Approximate values from a learned model for possibly hypothetical materials.

ML-DD-RSH-CAM gives Mo on As's site in Zn3(AsO4)2 (P21/c) (remark: further charges may be stable) a transition level below conduction band (+1/0) of 1.30 eV.
ML-r2SCAN+rVV10 with HSE06 band edges gives a substitutional niobium impurity at the tellurium site in Cs2Te3 (#36) (remark: further charges may be stable) a transition level below conduction band (+1/0) of 0.58 eV.
ML-DFT-HSE06 gives F on S's site in Si2Se3S (Cm) (remark: further charges may be stable) a transition level below conduction band (+1/0) of 1.85 eV.
ML-DFT-HSE06 predicts that a substitutional zirconium impurity at the lutetium site in LuTaO4 (lutetium orthotantalate) (#13) (remark: further charges may be stable) has a transition level below conduction band (+1/0) of 0.76 eV.
ML-r2SCAN with HSE06 band edges predicts that a substitutional silicon impurity at the gallium site in GaLi3O4 (#13) (remark: further charges may be stable) has a transition level below conduction band (+1/0) of 1.12 eV.
ML-DFT-HSE06 predicts that a substitutional bromine impurity at the sulfur site in SSbScSe3 (#2) (remark: further charges may be stable) has a transition level below conduction band (+1/0) of 0.06 eV.
ML-r2SCAN+rVV10 with HSE06 band edges gives a substitutional indium impurity at the cadmium site in BeCd3Se4 (#215) (remark: further charges may be stable) a transition level below conduction band (+1/0) of 0.00 eV.
ML-DFT-HSE06 gives a substitutional vanadium impurity at the magnesium site in anti-bixbyite trimagnesium diphosphide (remark: further charges may be stable) a transition level below conduction band (+1/0) of 0.96 eV.
ML-DFT-HSE06 gives Nd on Ge's site in Ge4TeS3 (P-1) (remark: further charges may be stable; 4f levels left out) a transition level below conduction band (+1/0) of 0.01 eV.
ML-DD-RSH-CAM predicts that W on Ga's site in ZnGaTe2 (I-42d) (remark: further charges may be stable) has a transition level below conduction band (+1/0) of 1.01 eV.
ML-DFT-HSE06 predicts that a substitutional holmium impurity at the yttrium site in Ga3N4Y (#8) (remark: further charges may be stable; 4f levels left out) has a transition level below conduction band (+1/0) of 2.40 eV.
ML-r2SCAN+rVV10 with HSE06 band edges gives a substitutional thulium impurity at the cadmium site in Ag2CdS4Sn (#7) (remark: further charges may be stable; 4f levels left out) a transition level below conduction band (+1/0) of 0.00 eV.
ML-DD-RSH-CAM predicts that hydrogen at an interstitial site in AsAuGe (#5) (remark: further charges may be stable) has a transition level below conduction band (+1/0) of 0.00 eV.
ML-DD-RSH-CAM predicts that a silver interstitial in AgAlS2 (silver aluminum disulfide) (#122) (remark: further charges may be stable) has a transition level below conduction band (+1/0) of 0.27 eV.
ML-r2SCAN with HSE06 band edges predicts that a substitutional cobalt impurity at the lanthanum site in AgCaLaSe3 (#11) (remark: further charges may be stable) has a transition level below conduction band (+1/0) of 1.70 eV.
ML-DD-RSH-CAM gives a germanium interstitial in Ge2N6Ni5 (#12) (remark: further charges may be stable) a transition level below conduction band (+1/0) of 0.57 eV.
ML-DD-RSH-CAM gives hydrogen at an interstitial site in GaN5Sr6 (#193) (remark: further charges may be stable) a transition level below conduction band (+1/0) of 0.05 eV.
ML-r2SCAN with HSE06 band edges predicts that a substitutional oxygen impurity at the germanium site in chalcopyrite magnesium germanium diphosphide (remark: further charges may be stable) has a transition level below conduction band (+1/0) of 1.63 eV.
ML-DFT-HSE06 predicts that a substitutional boron impurity at the silicon site in Si3N4 (trisilicon tetranitride) (#227) (remark: further charges may be stable) has a transition level below conduction band (+1/0) of 4.29 eV.
ML-DFT-HSE06 gives Sb on Se's site in Ba2SeS (R-3m) (remark: further charges may be stable) a transition level below conduction band (+1/0) of 2.14 eV.
ML-DD-RSH-CAM gives S on Cd's site in Cd3Se2S (Cc) (remark: further charges may be stable) a transition level below conduction band (+1/0) of 1.33 eV.
ML-DFT-HSE06 predicts that a substitutional selenium impurity at the arsenic site in As4Si2Sr3 (#15) (remark: further charges may be stable) has a transition level below conduction band (+1/0) of 0.03 eV.
ML-DFT-HSE06 predicts that a substitutional oxygen impurity at the sulfur site in BaMgS2 (#122) (remark: further charges may be stable) has a transition level below conduction band (+1/0) of 3.28 eV.
ML-DD-RSH-CAM predicts that P on S's site in GeS2 (P63/mmc) (remark: further charges may be stable) has a transition level below conduction band (+1/0) of 0.96 eV.